# Output of a DFT surrogate for known or invented materials (not simulated directly)

[ML-r²SCAN] LiRh2V in Pmmn, orthorhombic: E_f = -0.4 eV/atom